Machine-learning estimates, not calculations

Cmcm Pd3Te2(010) on P-6m2 ZrTe(10-10) / ML-predicted r2SCAN+rVV10 / work of separation: 1.2 J/m²
P42/mnm TaO2(100) on Pmmn Cu3Sn(100) / ML-predicted r2SCAN+rVV10 / work of separation: 0.8 J/m²